orthorhombic KCuHfF7 (Cmcm, orthorhombic) by ML-DFT-r2SCAN → CBM effective mass 13.4 m₀
LiLaS2 (R-3m) by ML-DFT-r2SCAN → CBM effective mass 0.60 m₀